Surrogate-model predictions

When interstitial vanadium diffusion in germanium dioxide (GeO$_{2}$) in P4$_{2}$/mnm (rutile, q=+5) is calculated with ML-predicted HSE, the migration barrier is 0.93 eV.
We ran ML-r2SCAN on the interstitial Co atom, q = +3 in diamond and found that its kinetic barrier to long-range diffusion is 1.89 eV.
When migration of interstitial As in SiC in F-43m (3C, charge 0) is calculated with surrogate HSE06, the long-range migration barrier is 1.63 eV.
When interstitial W atoms [+2] in Cu2O in Pn-3m (cuprite) is calculated with surrogate HSE06, the kinetic barrier to long-range diffusion is 1.37 eV.
When Co migration by the interstitial mechanism in SnO in P4/nmm (tetragonal, charge 0) is calculated with estimated r2SCAN, the long-range migration barrier is 0.55 eV.
We ran estimated r2SCAN on Ta atom at an interstitial site [+2] in garnet Y3Al5O12 and found that its migration barrier is 1.48 eV.
We ran ML-estimated r2SCAN on carbon hopping via vacancies in Si3N4 in P63/m (β-phase, on N's site, paired with a vacancy of N, charge 0) and found that its migration barrier is 5 eV.
When Ca(Ta) diffusing via V(Ta) in TaN in P-6m2 (WC-type) is calculated with surrogate r2SCAN, the migration enthalpy is 3.81 eV.
When the +2 state of mobile interstitial Mn in Ge (diamond-cubic) is calculated with ML-estimated r2SCAN, the diffusion barrier is 0.5 eV.
When C interstitial in the +2 charge state in Si2N2O in Cmc21 (orthorhombic) is calculated with ML-predicted r2SCAN, the migration enthalpy is 1.42 eV.
When O migration by the interstitial mechanism in MoS2 in P63/mmc (bulk 2H, charge 0) is calculated with ML-predicted r2SCAN, the kinetic barrier to long-range diffusion is 1.36 eV.
When the +3 state of Y in interstitial configuration in LaAlO3 (rhombohedral) is calculated with ML-predicted r2SCAN, the migration barrier is 2.11 eV.
We ran ML-estimated r2SCAN on interstitial Br diffusion in YF3 in Pnma (orthorhombic, charge -1) and found that its migration enthalpy is 0.79 eV.
When Ru migration by the interstitial mechanism in BN in F-43m (zinc-blende, charge +2) is calculated with ML-predicted r2SCAN, the hopping barrier for long-range diffusion is 3.2 eV.
When titanium hopping via vacancies in ZnO in P63mc (wurtzite, on Zn's site, paired with a vacancy of Zn, charge -1) is calculated with ML-predicted HSE06, the migration barrier is 1.43 eV.
When In interstitial, q = +1 in rutile SnO2 is calculated with ML-predicted r2SCAN, the hopping barrier for long-range diffusion is 0.78 eV.
When He(i) in rock-salt TiN is calculated with ML-r2SCAN, the rate-limiting migration barrier is 0.73 eV.
We ran estimated r2SCAN on As on interstitial sites [+1] in θ-Al2O3 and found that its migration barrier is 0.4 eV.
We ran ML-HSE06 on interstitial I diffusion in Ga2O3 in C2/m (β-phase, charge +3) and found that its diffusion barrier is 0.89 eV.
When the Mn_Si-V_Si pair in orthorhombic NiSi is calculated with ML-estimated r2SCAN, the long-range migration barrier is 1.75 eV.
When the 0 state of Ar_int in HfZrO4 in Pc (ordered ferroelectric) is calculated with ML-r2SCAN, the migration barrier is 1.54 eV.
We ran ML-r2SCAN on Ge on interstitial sites, q = +2 in Y2O3 (bixbyite) and found that its hopping barrier for long-range diffusion is 1.52 eV.
We ran estimated r2SCAN on La_N + V_N complex in ZrN in Fm-3m (rock-salt) and found that its hopping barrier for long-range diffusion is 3.97 eV.
We ran ML-predicted r2SCAN on Lu migration by the interstitial mechanism in ZrSiO4 in I41/amd (zircon-type, charge +3) and found that its kinetic barrier to long-range diffusion is 0.89 eV.